# Output of a DFT surrogate for possibly hypothetical materials

We ran ML-r2SCAN+rVV10 on RuAl(110) on PdSi(011) (MnP structure) (remark: this method failed a lab check) and found that its ideal work of separation (W_sep) is 3.36 J/m2.